Properties predicted by machine learning for possibly hypothetical materials.

* HfZrN₂Cl₂ (Pmm2, no. 25): ML-r2SCAN+rVV10 me* 0.7 mₑ
* KTa₈Sb₉Pb₇O₄₈ (P312, no. 149): ML-r2SCAN+U me* 0.8 mₑ
* AgW₂SbO₈ (I4̄, no. 82): ML-r²SCAN me* 1.9 mₑ
* ScAgGeTe₃ (P2₁/m, no. 11): ML-r2SCAN+rVV10 me* 0.5 mₑ
* In₂VBr₄ (Pbam, no. 55): ML-r2SCAN+U+rVV10 me* 0.5 mₑ
* RbMn₂Sb₃F₂₄ (P1̄, no. 2): ML-r2SCAN+rVV10 me* 14 mₑ
* AlSbCl₆ (P2₁/c, no. 14): ML-r2SCAN+rVV10 me* 3 mₑ
* CsTm₂Cu₃Se₅ (Cmcm, no. 63): ML-r²SCAN me* 0.6 mₑ
* MgPo₃BrCl₇ (C2/m, no. 12): ML-r2SCAN+rVV10 me* 0.7 mₑ
* Cs6AcIn3As6 (P-1), carriers: electrons: ML-HSE06 with spin-orbit coupling where it matters, over all directions me* 0.27 mₑ
* RbTl₂O₄ (P1̄, no. 2): ML-r2SCAN+U me* 0.5 mₑ
* C28H24CoN4O10 (P-1): ML-r2SCAN+rVV10 me* 7 mₑ
* Fr₂KScF₆ (Fm3̄m, no. 225): ML-r²SCAN me* 0.5 mₑ
* Rb₂Si₂S₅ (C2/c, no. 15): ML-r2SCAN+rVV10 me* 1.1 mₑ
* YTaO4 (P4/nbm): ML-r²SCAN me* 1.2 mₑ
* KSF5 (P21/m): ML-r²SCAN me* 3 mₑ
* MgTe₃Se₃O₁₃ (Pna2₁, no. 33): ML-r²SCAN me* 1.8 mₑ
* CeI₂Br₆ (C2/c, no. 15): ML-r2SCAN+rVV10 me* 34 mₑ
* C₁₁H₁₄Cl₂O (P2₁, no. 4): ML-r2SCAN+rVV10 me* 6 mₑ
* C₂₄H₂₄Br₁₀O₂Pd (P1̄, no. 2): ML-r2SCAN+rVV10 me* 7 mₑ
* Ba₂Mn₄Sn₂F₁₉ (C2/m, no. 12): ML-r2SCAN+U me* 0.7 mₑ
* CaSn(OH)₂S₂ (P3̄m1, no. 164): ML-r2SCAN+rVV10 me* 0.4 mₑ
* Ca2GaHP4O14 (P-1): ML-r²SCAN me* 0.5 mₑ
* K3RbAg2SbAs (Pn-3m): ML-r2SCAN+rVV10 me* 0.3 mₑ
* Cs₄InSbCl₁₂ (P4/mmm, no. 123): ML-r2SCAN+rVV10 me* 1.1 mₑ
* CeAcN₂I (P2₁/m, no. 11): ML-r2SCAN+rVV10 me* 19 mₑ
* PbFe₅O₇ (P2₁/c, no. 14): ML-r2SCAN+U me* 7 mₑ
* C₉H₇CrNO₃ (P1̄, no. 2): ML-r2SCAN+rVV10 me* 10 mₑ
* Co(SeO₄)F (P1̄, no. 2): ML-r2SCAN+U me* 12 mₑ
* Li3N (P63/mmc): ML-r²SCAN me* 0.4 mₑ
* Li₂ZnPtTi₂O₈ (P2₁2₁2₁, no. 19): ML-r²SCAN me* 3 mₑ
* C₁₆H₁₀Hf₄O₁₂Se₄ (P1̄, no. 2): ML-r2SCAN+rVV10 me* 4 mₑ